Neural-network predictions for real and hypothetical materials:

With ML-DFT (r2SCAN), we obtain for the Ta$_{2}$Ni/Ga$_{2}$AsP(001) metal-semiconductor junction an interface energy of 0.60 J/m².